A fitted model's guesses for possibly hypothetical materials.

Si covered by YNbO4
functional: ML-r2SCAN with hybrid band edges
remark: a learned potential made the glass; this method failed a lab check
electron barrier height: 0.66 eV

CaZrxGe1−xO3 (x = 0.5)/CaHfO3, coherently strained to (001)-oriented LaAl0.75Sc0.25O3
functional: an ML model of a dielectric-dependent hybrid with spin–orbit coupling
remark: this method failed a lab check
conduction band offset E_c(CaHfO3) − E_c(CaZr0.5Ge0.5O3): 0.22 eV

Ba24Sn7O40Si [I-4m2]
functional: ML-DFT-HSE06
predicted band-gap energy: 3.67 eV

In2SbAsO8 [P2/c]
functional: ML-r2SCAN0
high-frequency dielectric constant ε_∞: 3.77

Mn2Fe2YB [Cmm2]
functional: ML-DFT-r2SCAN
bulk modulus K: 109 GPa

AuGa2 on β-Ga2O3 (100)
functional: ML-DFT-r2SCAN
energy per unit interface area: 1.23 J m-2

orthorhombic Nb2C (201) on a cubic BeS (110) substrate
functional: ML-r2SCAN+rVV10
remark: this method failed a lab check
ideal work of separation (W_sep): 1.60 J m-2

Sn (101)/monolayer PtSe2
functional: ML-r2SCAN+rVV10 with HSE06 band edges
remark: this method failed a lab check
n-type Schottky barrier: 0.73 eV

KAgSiSe2S [C2/m]
functional: ML-r2SCAN+rVV10
hole effective mass m_p*: 0.99 m_e

monolayer ZrSe2 on Ni(111)
functional: ML-r2SCAN+rVV10 with HSE06 band edges
remark: this method failed a lab check
n-type Schottky barrier: 0.30 eV

BiCuMgS3 [P21/m]
functional: ML-HSE06+D3
high-frequency dielectric constant ε_∞: 8.4

Ba5RbS8 [Cm]
functional: ML-DFT-r2SCAN
remark: without LO-TO splitting
highest optical phonon frequency at Γ: 487 1/cm

Al2InAs3 [Cmc2_1], temperature: 300
functional: ML-DFT-r2SCAN
average lattice thermal conductivity κ_L at room temperature without isotope scattering (Boltzmann transport equation, r2SCAN): 21.3 W/(m·K)

W2Ba3O9 [R-3c]
functional: ML-DFT-HSE06
high-frequency dielectric constant ε_∞: 3.75

rhombohedral NaInSe2 (10-14) with a cubic RbMnF3 (111) overlayer, lattice match 2
functional: ML-r2SCAN+rVV10 with HSE06 band edges
valence band offset E_v(RbMnF3) − E_v(NaInSe2): -1.22 eV

cubic V2HfO7 [Pa-3]
functional: ML-DFT-HSE06
predicted band-gap energy: 4.16 eV

Al0.4375Ga0.5625As0.5Sb0.5/In0.6875Al0.3125As0.25P0.75, coherently strained to (001)-oriented InP
functional: ML-HSE06 with spin–orbit coupling
remark: this method failed a lab check
valence band offset E_v(Al0.4375Ga0.5625As0.5Sb0.5) − E_v(In0.6875Al0.3125As0.25P0.75): 0.63 eV

Fe2P on ZnS (001)
functional: ML-r2SCAN with HSE06 band edges
remark: this method failed a lab check
n-type Schottky barrier: 1.41 eV

Ni3Sc7P3S5(11-20) slab [R3m]
functional: ML-RPBE
energy of hydrogen adsorption with the revised Perdew–Burke–Ernzerhof (RPBE) functional: -0.66 eV

AlPd4Sc5 [P4/mmm]
functional: ML-DFT-r2SCAN
bulk modulus K: 110 GPa

amorphous Si–Sr–Al–O–N (31.3 at.% Si, 5.6 at.% Sr, 2.8 at.% Al, 36.2 at.% O and 24.1 at.% N)
functional: ML-r2SCAN+rVV10
remark: a learned potential made the glass
tensile modulus: 118 GPa

Li12LaFe2SiP10 [I4mm]
functional: ML-DFT-r2SCAN
bulk modulus K: 55 GPa

Ta2Se on ZnO (0001)
functional: ML-DFT-r2SCAN
energy per unit interface area: -1.54 J m-2

TaRh8 [I4/mmm]
functional: ML-DFT-r2SCAN
bulk modulus K: 277 GPa